Machine-learning estimates, not calculations

Q: What does ML-r2SCAN+rVV10 give for the Cd (0001)/TiRe (100) interface?
A: The work of separation per unit area is 2.84 J/m2.

Task: estimate the ML-r2SCAN+rVV10 result for the PtSn₂ (110)/Pt₃Ge (112) interface.
Answer: work of separation per unit area 2.43 J/m2

Q: What does ML-r2SCAN+rVV10 give for the B (011̄2)/NiTiO₃ (101̄1) interface?
A: The work of separation per unit area is 2.39 J/m2.

Task: estimate the ML-r2SCAN+rVV10 result for the Pt (111)/InTaO₄ (010) interface (remark: this method failed a lab check: a work of adhesion's change between two substrates).
Answer: interface separation energy 1.31 J/m2